Estimated by a model fitted to DFT

formula & symmetry & system & theory & result \\
\hline
Si & Fd-3m & Cl(i) [-1], diamond-cubic & ML-estimated r2SCAN & migration barrier 1.21 eV \\
Si3N4 & - & +3 state of Br_N bound to a nearest-neighbour N vacancy, β-phase & ML-estimated HSE06 & energy barrier for diffusion (excluding formation) 4.89 eV \\